Estimated by a model fitted to DFT

Formula	Method	Remark	Interfacial work of separation [J/m2]
cubic Pd₃Sn(100)/hexagonal BaAgP(101̄0) junction	ML-estimated r²SCAN+rVV10	this method failed a lab check: work of separation	1.81
P63/mmc Ti2GaN(0001) on P63mc GaN(10-10)	ML-estimated r²SCAN+rVV10	this method failed a lab check: work of separation	3.4
tetragonal SnF₄(001)/tetragonal AlInAs₂(100) [zincblende (110)] junction	ML-estimated r²SCAN+rVV10	-	0.93
cubic Ta(100)/cubic SrHg(100) junction	ML-estimated r²SCAN+rVV10	-	2.27
orthorhombic SrNbO₃(100)/tetragonal ZnSnAs₂(110) junction	ML-estimated r²SCAN+rVV10	this method failed a lab check: work of separation	1.62
F-43m NiMnSb(111) on Fm-3m Pt(111)	ML-estimated r²SCAN+rVV10	-	4.43
cubic YP(100)/orthorhombic VB(010) junction	ML-estimated r²SCAN+rVV10	-	2.44
R-3m PdCoO2(01-12) on Fm-3m NiSi2(111)	ML-estimated r²SCAN+rVV10	-	2.17
I4/mmm Sr2TiO4(110) on P4/nmm CaHCl(001)	ML-estimated r²SCAN+rVV10	-	0.35
B-terminated aluminium diboride-structured YB₂(0001) covered by Al(111)	ML-estimated r²SCAN+rVV10	this method has passed no lab check, and failed one on pairs that react	3.79
monoclinic NbTe₂(201̄)/rhombohedral ScCl₃(0001) junction	ML-estimated r²SCAN+rVV10	this method failed a lab check: work of separation	0.22
anti-CdI2-structured Nb₂C(011̄1) covered by K(110)	ML-estimated r²SCAN+rVV10	this method has passed no lab check, and failed one on pairs that react	0.9
P21/m Pt6Si5(001) on Pna21 ZnSiN2(100)	ML-estimated r²SCAN+rVV10	this method failed a lab check: work of separation	2.31
cubic ScS(100)/cubic Fe(100) junction	ML-estimated r²SCAN+rVV10	-	2.03
tetragonal SrGa₄(103)/cubic VTc(100) junction	ML-estimated r²SCAN+rVV10	-	3.49
cubic TiTc(110)/monoclinic Cu₂SnS₃(010) junction	ML-estimated r²SCAN+rVV10	this method failed a lab check: work of separation	3.11
P63/mmc Mg(10-10) on I41/amd TaBO4(110)	ML-estimated r²SCAN+rVV10	this method failed a lab check: work of separation	1.49
tetragonal TaNi₂(112)/GaSe(0001) [P6₃/mmc] junction	ML-estimated r²SCAN+rVV10	this method failed a lab check: work of separation	1.09
orthorhombic CuSe₂(010)/orthorhombic V₃B₄(001) junction	ML-estimated r²SCAN+rVV10	-	3.17
cubic Rh₂P(110)/orthorhombic Pd₃Te₂(010) junction	ML-estimated r²SCAN+rVV10	-	2.34
cubic AlP(110)/orthorhombic CaSnO₃(100) junction	ML-estimated r²SCAN+rVV10	-	2.08
Rh(111) on Ti-ended Ti3AlC2(0001) (312 MAX structure)	ML-estimated r²SCAN+rVV10	this method has passed no lab check, and failed one on pairs that react	5.96
I4/mmm Mn2Au(110) on I4/mmm ZrH2(101)	ML-estimated r²SCAN+rVV10	-	2.15
P42/mnm FeGa3(111) on F-43m InAs(111)A	ML-estimated r²SCAN+rVV10	-	1.73